Neural-network predictions for real and hypothetical materials (not simulated directly).

- trigonal BaGeTeO₆ (space group P312), lanthanum incorporated on the barium sublattice, growth conditions giving the lowest defect formation energy: ML-r²SCAN with HSE06 band edges (remark: further charges may be stable) formation energy (E_F = E_g/2) -0.3 eV
- triclinic Y₂GeO₄(CO₃) (space group P1̄), 300 K: ML-r²SCAN lattice thermal conductivity without isotope scattering 4 W/mK
- CuTe/H-terminated diamond(111) interface: ML-r²SCAN with HSE06 band edges (remark: this method failed a lab check) n-SBH 4.8 eV
- triclinic Al₃In₃O₄F₂ (space group P1̄): ML-r²SCAN+rVV10 bulk modulus K 57 GPa
- ML WSe₂–amorphous Y₀.₈La₀.₂O₁.₅ interface: ML-r²SCAN with hybrid band edges (remark: a learned potential made the glass; this method failed a lab check) conduction band discontinuity (barrier for electrons) 2.8 eV
- β-Y₁.₂₅In₀.₅Sc₀.₂₅O₃/β-Al₁.₅In₀.₂₅Ga₀.₂₅O₃ heterojunction on a (010) β-In₀.₅Ga₁.₅O₃ substrate: an ML model of a dielectric-dependent hybrid + spin-orbit coupling (remark: this method failed a lab check) barrier height for holes going from the first layer to the second layer 0.2 eV
- triclinic C₁₄H₁₂INTe (space group P1̄): ML-r²SCAN+rVV10 electron effective mass m* 4 m_e
- monoclinic Zn₂SiAgO₂ (space group C2/m): ML-r²SCAN shear modulus of elasticity 25 GPa
- In₀.₁₈₇₅Al₀.₈₁₂₅As₀.₄₃₇₅P₀.₅₆₂₅/ZnSe heterojunction on a (001) GaAs substrate: ML-HSE06 + spin-orbit coupling (remark: this method failed a lab check) barrier height for holes going from the first layer to the second layer 0.3 eV
- monoclinic Pd₃SnO₈ (space group P2/m): ML-r²SCAN and PBEsol+U static relative permittivity 16
- HfGa₃/diamond(001) interface: ML-r²SCAN with HSE06 band edges (remark: this method failed a lab check) n-SBH 4.0 eV
- monoclinic In₂GaN₃ (space group Cm), interstitial nitrogen: ML-r²SCAN with HSE06 band edges (remark: further charges may be stable) (0/−1) defect level above the top of the valence band 1.6 eV
- monoclinic Cs₈O₃Br₂ (space group C2/m): ML-r²SCAN+rVV10 formation energy from the elements -1.4 eV/atom
- (100)-oriented orthorhombic Tm₂Zr₂Sn₃O₁₃ surface (space group Cmcm): ML-r²SCAN specific surface energy 1.3 J/m2
- melt-quenched amorphous Sc₁₅.₂Si₁₄.₁La₆.₃Y₁.₅O₆₂.₈: an ML model of a learned potential density (d) 3.9 g/cm^3
- BaP2F12 (space group P-1): ML-r²SCAN+U+rVV10 bulk modulus K 25 GPa